an ML model of a learned potential gives amorphous 30.7La<sub>2</sub>O<sub>3</sub>-26.8Al<sub>2</sub>O<sub>3</sub>-42.5SiO<sub>2</sub> (mol%) a dens. of 4.29 g/cm³. ML-r2SCAN gives RbTl3Cu4Te2S2 in P-1 a static dielectric constant of 28.4. ML-r2SCAN+rVV10 with HSE06 band edges gives Cu(111) on Mg-ended KMgF3(001) (cubic perovskite structure) a Schottky barrier height for electrons of 4.87 eV. ML-r2SCAN gives Hf3Ti16Mn3Al9Ag in C2/m a free-carrier plasma frequency of 1.48 eV. ML-r2SCAN gives trigonal Mg<sub>4</sub>Sc<sub>2</sub>S<sub>9</sub> in P-3c1, no. 165 a predicted VBM–CBM gap of 1.48 eV. an ML model of the study of adsorption in HSE06 (starting from r2SCAN+rVV10's structures) gives tetragonal Al<sub>2</sub>Se<sub>2</sub>S(1 1 0) in I4<sub>1</sub>md, no. 109 an E<sub>ads</sub> of CO (HSE06) of -0.50 eV. ML-r2SCAN gives a Ti<sub>3</sub>Ir/AlN(0001) Schottky contact an energy per unit interface area of 1.48 J/m2. ML-r2SCAN predicts that monoclinic ZrLiKS<sub>3</sub> in P2<sub>1</sub>/m, no. 11 has a high-frequency dielectric constant ε<sub>∞</sub> of 5.11. ML-r2SCAN with HSE06 band edges gives a Sc<sub>5</sub>Si<sub>3</sub>/Si(110) Schottky contact, with B segregation (remark: this method failed a lab check) a Schottky barrier height for electrons of 0.31 eV. ML-r2SCAN+rVV10 with HSE06 band edges predicts that Ta<sub>2</sub>C(0001) on top of Si(111), coincidence cell 2 (remark: this method failed a lab check) has a Schottky barrier height for electrons of 0.42 eV. ML-r2SCAN+rVV10 gives Tb6Y6B4Te2C3 in P1 (remark: 4f levels left out) a predicted VBM–CBM gap of 0.00 eV. ML-r2SCAN gives amorphous 92.3Al<sub>2</sub>O<sub>3</sub>-7.7SiO<sub>2</sub> (mol%) (remark: a learned potential made the glass) a zero-frequency dielectric constant of 8.4. ML-r2SCAN predicts that rutile-type RuO<sub>2</sub>(1 1 0) has an E<sub>vac</sub> − E<sub>F</sub> of 5.61 eV. ML-r2SCAN gives cubic W<sub>3</sub>Mg in Fm-3m, no. 225 a direction-averaged coefficient of linear thermal expansion (CLTE) at 300 K of 6.4 ×10⁻⁶ K⁻¹. ML-r2SCANh gives orthorhombic Cu<sub>8</sub>AgSrBa<sub>6</sub>O<sub>24</sub> in Amm2, no. 38 a heat of formation of -1.36 eV per atom. ML-r2SCAN+rVV10 predicts that Bi4Te3SeO2 in P-6m2 has an effective mass of holes of 0.43 m_e.